Rough figures, taken from calculations and perturbed at random.

For Hg0.0625Zn0.9375Te/In0.875Ga0.125As on GaSb(110), we find the approximate HSE06 with spin–orbit coupling hole barrier from the first layer into the second to be -0.1 eV.
Entry for diffusion of interstitial palladium in α-quartz germanium oxide (neutral): approximate DFT (r2SCAN) upper bound on the migration barrier (in all three dimensions) = 0.85 eV.
If you need the transition level above valence band (+1/-3) for Va_Ti–F_O in anatase (titania) (remark: the host may rearrange around F_O–v_Ti(+1)), approximate DFT (r2SCAN) gives about 0.80 eV.
With the approximate hybrid DFT (HSE06) functional, the metastable transition level above valence band (+2/+1) for C_O–Al_Ga in beta-gallia (C2/m) (remark: Al_Ga–C_O(+2) has rearranged away from the named sites; the host may rearrange around Al_Ga–C_O(+2)) works out to 2.80 eV.
Applied to N_B–B_N in h-boron nitride (P6_3/mmc), approximate hybrid DFT (HSE06) gives the transition level below conduction band (+1/0) as about 4.81 eV.
Density functional theory with approximate DFT (r2SCAN) puts the migration barrier (along [0 0 1]) for diffusion of interstitial lithium in zircon-type ZrSiO4 (+1 charge state) at about 0.18 eV.
The predicted migration barrier (in all three dimensions) for diffusion of interstitial chlorine in bixbyite scandium(III) oxide (+1 charge state), using approximate DFT (r2SCAN), is about 1.7 eV.
As for substitutional Sb on Si site 5, coordinated by 4 Ti and 2 Si, in atomic layer 1 of the Si0.5Ge0.5/amorphous Ti0.50(Si,Ge)0.50 interface (wide sample 4), the shift of the electron barrier with approximate HSE06 (Ansatz, unrelaxed) comes out at 0.1 eV.
If approximate hybrid DFT (HSE06) is used for an interstitial hydrogen impurity at the film-substrate interface of GaAs on Ge(001) (1.55×10¹⁴ cm⁻²) (remark: another sort of site lies lower), the resulting energy relative to the main interface site (as an interstitial, in the interface) is -0.03 eV.
Our approximate DFT (r2SCAN) estimate of the binding energy (positive if they attract) (P_Si(+1) + H_i(+1) → P_Si–H_i(+2)) for H_i–P_Si in orthorhombic disilicon dinitride oxide (Si2N2O) (Cmc2_1) (remark: P_Si–H_i(+2) is lower with its parts further apart) is -1.10 eV.
Within the approximate hybrid DFT (HSE06) approximation, the metastable transition level below conduction band (-2/-3) for S on O's site next to a vacancy of Hf in monoclinic HfO2 (P21/c) (remark: S_O–v_Hf can rearrange into a lower defect) takes the value 2.39 eV.
Approximate PBE0 predicts the binding energy (positive if they attract) (Sc_Hf(-1) + Si_Hf(-2) → Sc_Hf–Si_Hf(-3)) for Sc on Hf's site next to Si on Hf's site in HfO2 (Pca21) to be about 0.07 eV.
[approximate r2SCAN+rVV10 with HSE06 band edges] The conduction offset (film less substrate) for GdScO3(110) [Pnma] grown on Si2N2O(100) [Cmc2_1] (remark: 4f levels left out) is -0.56 eV.
System: the ZrSSe/MoxW1−xSe2 (x = 0.25) vdW heterojunction; functional: approximate r2SCAN+rVV10 with HSE06 band edges; electron barrier from the lower sheet into the upper: about -1.6 eV.
Evaluating the transition level above valence band (0/-1) for H_i–Va_Zr in monoclinic ordered Hf0.5Zr0.5O2 (Pc, ordered mixed crystal) (remark: the host may rearrange around v_Zr–H_i(0)) with approximate PBE0 gives 2.42 eV.
The approximate r2SCAN (Ansatz, unrelaxed) value of the shift of the electron barrier for Ga for Si in plane 3 (site 1, with 3 Ge and 1 Si as neighbours) at a contact of amorphous Ti0.33(Si,Ge)0.67 on Si0.5Ge0.5, sample 4 is about 0.59 eV.
